Estimates, from a fitted model

# ML-estimated static permittivity
Sr$_{0.1}$Ba$_{1.9}$TbNbCe$_{0.018}$O$_{6.036}$ (#87) = 39.8
EuNdS$_3$ = 17.9
Sr3In2F12 = 10.0
Rb$_2$Ba$_3$Cl$_2$O$_9$ = 9.3
Sr$_5$NbSb$_3$O$_{15}$ = 20.4
Ca2YbNb0.9Sb0.1Ce0.018O6.036 = 26.1
Be$_{0.1}$Mg$_{0.9}$O = 10.2
RbH7Se4 = 5.7